Machine-learning estimates, not calculations

When a HfIr3 (111)/Cr2AlC (0001) junction is calculated with surrogate r²SCAN+rVV10, the W_sep is 6.3 J m⁻².